ML-r2SCAN gives an Ir$_{3}$Sn electrode on Al$_{2}$O$_{3}$ (remark: a learned potential made the glass; this method failed a lab check) an effective work function of 4.67 eV.
ML-r2SCAN predicts that an AuZr electrode on SiO$_{2}$ (remark: a learned potential made the glass; this method failed a lab check) has an effective work function of 3.94 eV.
ML-r2SCAN predicts that a Fe$_{3}$Al electrode on ZrO$_{2}$ (remark: a learned potential made the glass; this method failed a lab check) has an effective work function of 4.00 eV.
ML-r2SCAN gives a VRe electrode on HfO$_{2}$ (remark: a learned potential made the glass; this method failed a lab check) an effective work function of 3.91 eV.
ML-r2SCAN predicts that a Ru$_{3}$Cu electrode on Al$_{2}$O$_{3}$ (remark: a learned potential made the glass; this method failed a lab check) has an effective work function of 4.39 eV.
ML-r2SCAN predicts that a crystalline ScN electrode on Al$_{2}$O$_{3}$, with 4.5 O/nm² at the interface (remark: a learned potential made the glass; this method failed a lab check) has an effective work function of 4.63 eV.
ML-r2SCAN predicts that crystalline W3MoN4 on amorphous HfO2 (remark: a learned potential made the glass; this method failed a lab check) has an effective work function of 4.78 eV.
ML-r2SCAN predicts that an Ir$_{3}$Be electrode on ZrO$_{2}$ (remark: a learned potential made the glass; this method failed a lab check) has an effective work function of 4.60 eV.